Estimates for ideal, clean interfaces

Pbcn Mo2C(010) on P-31m SrSb2O6(10-11) was studied in ML-r2SCAN+rVV10 (remark: this method failed a lab check: work of separation), where its ideal work of separation equals 2.86 J m⁻².

Within ML-r2SCAN+rVV10, ZrRu(100) on a ZrSi<sub>2</sub>(010) substrate is found to have an ideal work of separation of 5.24 J m⁻².